Estimated by a model fitted to DFT

We ran ML-estimated r2SCAN+rVV10 on a cubic neodymium monotelluride (100)/tetragonal zirconia(001) junction (remark: this method failed a lab check: work of separation) and found that its work of separation is 0.95 J/m².

When a cubic lithium(100)/hexagonal tantalum disulfide (0001) junction is calculated with ML-estimated r2SCAN+rVV10, the work of separation is 2.41 J/m².

When Fm-3m NdSe(100) on P63/mmc Ti(10-11) is calculated with ML-estimated r2SCAN+rVV10, the work of separation is 2.08 J/m².

We ran ML-estimated r2SCAN+rVV10 on a cubic copper(111)/rhombohedral zinc hexafluorostannate (01-12) junction (remark: this method failed a lab check: work of separation) and found that its work of separation is 0.44 J/m².

We ran ML-estimated r2SCAN+rVV10 on I4/mmm Hf3Te2(001) on Fd-3m Ge(100) (remark: this method failed a lab check: work of separation) and found that its work of separation is 0.4 J/m².

When an orthorhombic Cu$_2$SnTe$_3$(010)/cubic YPt$_3$(100) junction is calculated with ML-estimated r2SCAN+rVV10, the work of separation is 2.28 J/m².

We ran ML-estimated r2SCAN+rVV10 on an orthorhombic gadolinium aluminate (100)/cubic magnesium sulfide (100) junction and found that its work of separation is 0.85 J/m².

When a cubic platinum(111)/hexagonal ytterbium disilicide (10-11) junction is calculated with ML-estimated r2SCAN+rVV10, the work of separation is 4.06 J/m².

We ran ML-estimated r2SCAN+rVV10 on CuPd(110) on a titanium monoboride (210) substrate (remark: this method has passed no lab check, and failed one on pairs that react) and found that its work of separation is 4.05 J/m².

We ran ML-estimated r2SCAN+rVV10 on an orthorhombic silver(III) oxide (010)/cubic niobium iron antimonide (110) junction and found that its work of separation is 6.31 J/m².

When a cubic potassium telluride (110)/monoclinic magnesium metavanadate (001) junction is calculated with ML-estimated r2SCAN+rVV10, the work of separation is 0.51 J/m².

We ran ML-estimated r2SCAN+rVV10 on Cu(111) on CoSi(001) (FeSi structure) (remark: this method has passed no lab check, and failed one on pairs that react) and found that its work of separation is 3.27 J/m².